Mn₃HfO₈ (#186) | ML-r2SCAN+U | vibrational free energy at 298 K 60 meV per atom
BaFe₂S₄ (#125) | ML-r2SCAN+rVV10 | vibrational free energy at 298 K -12 meV per atom
Sr₂ScAlSe₅ (#36) | ML-r2SCAN+rVV10 | vibrational free energy at 298 K -30 meV per atom
MgMn₂Bi₁₈Se₃₀ (#59) | ML-r2SCAN+rVV10 | vibrational free energy at 298 K -60 meV per atom